Surrogate-model predictions for real and hypothetical materials.

* Au in Fm-3m, no. 225, isolated Al impurity: ML-r2SCAN heat of solution from its element -0.8 eV
* PtSn/AlP(001) Schottky contact: ML-r2SCAN with HSE06 band edges (remark: this method failed a lab check) electron barrier 0.9 eV
* As5NbSr5 in Pbcm, no. 57, strontium vacancy migration, ion charge: 2, path: the easiest: ML-HSE06 on a learned potential's paths migration barrier 0.8 eV
* amorphous Ag53Ge35Ga12 oxide: ML-r2SCAN (remark: a learned potential made the glass) static dielectric constant 13
* AlSb0.1875As0.8125/Al0.875Ga0.125As0.9375Sb0.0625 (substrate: InP(001)): ML-HSE06 with spin–orbit coupling (remark: this method failed a lab check) hole barrier from the first layer into the second 0.0 eV
* N16Nb8PtTa7 in P-1, no. 2: ML-r2SCAN shear modulus 165 GPa
* tetragonal HfSiS(001)/orthorhombic FeP2(001) interface: ML-r2SCAN+rVV10 with HSE06 band edges (remark: this method failed a lab check) electron barrier 0.7 eV
* bcc W, isolated Ti impurity: ML-r2SCAN heat of solution from its element -0.7 eV
* Ba4CeO12Pt3 in C2/m, no. 12: ML-r2SCAN mean electron effective mass 27 electron masses
* LaNbO6Pt in Pc, no. 7: ML-r2SCAN0 (remark: without LO-TO splitting) highest zone-center phonon frequency 819 cm⁻¹
* AuSe2Y in P3m1, no. 156, gold interstitial (Au_i): ML-DD-RSH-CAM (remark: further charges may be stable) transition level above valence band (+1/0) 1.7 eV
* F11K2NaTi2 in Cm, no. 8: ML-r2SCAN static dielectric constant 7
* orthorhombic Ag2SO4(111) with a tetragonal CsN3(110) overlayer: ML-r2SCAN+rVV10 with HSE06 band edges valence offset (film less substrate) -0.1 eV
* (110) Cu2SrZn2 surface in I4/mmm, no. 139: ML-r2SCAN work function 3.3 eV
* crystalline Mo3WC4/amorphous ZrO2, interfacial oxygen 2 nm⁻²: ML-r2SCAN (remark: a learned potential made the glass; this method failed a lab check) effective work function 4.5 eV
* AlGe3La3 in Imm2, no. 44: ML-r2SCAN+rVV10 shear modulus 43 GPa